A fitted model's guesses for materials that may not exist (not first-principles results):

Cs2CuBr5 (I4mm), (112) surface | ML-r2SCAN+D4 | ionisation energy: 6.22 eV
BaGa₂O₄(211) surface (#227) | ML-r2SCAN meta-GGA | ionisation energy: 4.69 eV